compound	space group	case	functional	remark	result
Ca4SbAsO	No. 194	-	ML-r²SCAN and r²SCAN+rVV10	-	static dielectric constant κ 19.4
Ca4MgSe5	I4/mmm	(110) surface	ML-r2SCAN	-	γ_surf 0.40 J/m²
scandium ruthenium gold carbide (ScRu2AuC)	No. 63	-	ML-r2SCAN	-	ΔHf -0.30 eV/atom
bilayer Mn2SbSe2	-	-	ML-r²SCAN+rVV10	this method failed a lab check	work of adhesion 0.464 J/m²